According to an ML model of a dielectric-dependent hybrid + SOC, the β-(Al0.75In0.25)2O3/β-AlGaO3 interface, pseudomorphic on β-AlIn0.5Ga0.5O3(−201) (remark: this method failed a lab check) has a CBM of β-AlGaO3 relative to β-Al1.5In0.5O3 of -0.24 eV.
According to ML-r2SCAN meta-GGA, Sc9Al9Ni6Au (P4/nmm) has an elastic shear modulus of 56 GPa.
At the ML-r2SCAN meta-GGA level, monoclinic BaTi(PO4)2 (C2/c) (remark: without LO-TO splitting) shows a maximum zone-center phonon frequency (no LO-TO splitting) of 1199 cm-1.
At the ML-r2SCAN meta-GGA level, a dilute Al solute in cubic Rh (Fm-3m) shows an E_sol relative to the pure solute element of -2.01 eV.